Rough figures, taken from calculations and perturbed at random

- InGaZnO4 [P2/m], Sn_In-Sn_In pair, an ordered alloy: approximate HSE06 fixed-charge binding energy for Sn_In(+1) + Sn_In(+1) → Sn_In–Sn_In(+2) -0.43 eV
- α-Al2O3 [R-3c], nearest-neighbor pair of gallium at an aluminum site and gallium in place of one aluminum atom: approximate HSE06 (remark: some electrons of Ga_Al–Ga_Al(-2) may be the host's own; some electrons of Ga_Al(-2) may be the host's own) binding energy (positive if they attract) (Fermi level at the conduction band's bottom) -1.21 eV
- Cu2O [Pn-3m], N substituting for O and Na on the Cu sublattice on neighbouring sites: approximate HSE06 binding energy, neutral complex from neutral partners -0.33 eV
- polar orthorhombic HfO2, N on O's site next to Ti on Hf's site: approximate HSE06 thermodynamic -3/-5 level above the valence band 5.81 eV
- BN [F-43m], C on B's site next to C on B's site: approximate HSE06 binding energy with pair and constituents neutral 1.59 eV
- β-Ga2O3 [C2/m], S_O-S_O pair: approximate HSE06 transition level for +2/0 relative to the VBM 2.17 eV
- 2H-AlN, Si on Al's site next to Si on Al's site: approximate HSE06 transition level above valence band (+2/0) 4.84 eV
- garnet Y3Al5O12, diffusing In interstitials in charge state +1: approximate HSE06 migration barrier (in all three dimensions) 0.81 eV
- α-quartz SiO2, nearest-neighbour pair of a single H interstitial and the O_i defect: approximate HSE06 (0/-1) level measured from the valence band maximum 3.28 eV
- monoclinic ZrO2 [P21/c], Ge on Zr's site next to Sc on Zr's site: approximate HSE06 -1/-3 level, VBM-referenced 3.84 eV
- cubic diamond (C), C interstitial and N at a site normally held by C on neighbouring sites: approximate HSE06 binding energy (positive if they attract) (N_C(0) + C_i(0) → N_C–C_i(0)) 5.33 eV
- α-GaN, 1NN complex of one Mg atom in place of a host Ga atom with Be at a site normally held by Ga: approximate HSE06 (remark: the host may rearrange around Be_Ga–Mg_Ga(+1)) +1/-1 ionization level above the VBM 0.55 eV
- fluorite CaF2, diffusing Pd interstitials [0]: approximate HSE06 migration barrier (in all three dimensions) 1.27 eV
- GaSb [F-43m], B_i, q = +1, zinc-blende: approximate r2SCAN hopping barrier for long-range diffusion (in all three dimensions) 1.02 eV
- Ge [Fd-3m], Mn on interstitial sites in charge state +1, diamond-cubic, unpaired electrons: 4: approximate r2SCAN (remark: At the lowest form or the saddle a carrier is only weakly bound, and spreads over much of the supercell) migration enthalpy (in all three dimensions) 0.24 eV
- Hf0.5Zr0.5O2 in hafnia's polar orthorhombic form, with Hf and Zr in alternate (001) planes, C on O's site: approximate HSE06 transition level above valence band (+2/-2) 3.09 eV